Estimates from a network trained on simulations for known or invented materials.

Task: estimate the ML-r2SCAN+rVV10 result for AgSn2Bi3 [R3m].
Answer: shear modulus of elasticity 14.1 GPa

Q: What does ML-r2SCAN+rVV10 with HSE06 band edges give for F substituting for Se in Sc2GeSe4 [Fd-3m] (remark: further charges may be stable)?
A: The transition level ε(0/-1) measured from the VBM is 1.14 eV.

Q: What does ML-r2SCAN+rVV10 with HSE06 band edges give for F-43m ZnTe(110) on Fm-3m CsF(100)?
A: The valence band offset (ZnTe relative to CsF) is 1.92 eV.

Q: What does ML-r2SCAN+rVV10 give for K3Sc3ZrS8(11-23) [R-3m]?
A: The ionization potential (IP) is 5.11 eV.